Estimates, from a fitted model

# ML-estimated band gap [electron-volts]; ML-estimated highest optical phonon frequency [cm⁻¹]; ML-estimated Debye temperature [K]
PrZnSeO: 2.63, 463, 265
Zn0.76Cd0.24S: 3.18, 336, 304
Tl₀.₅Cs₀.₅TmSe₂ (No. 166): 1.99, 181, 183
K8 Nb4 O20 Pb3: 2.90, 798, 312
Co₀.₁₇ZrS₀.₂Se₁.₈: 0.37, 305, 243
In1 K1 Sn2 Te6: 1.07, 211, 137
Hg1 K1 Lu1 Te3: 1.59, 170, 132
O8 Si3: 7.00, 1217, 462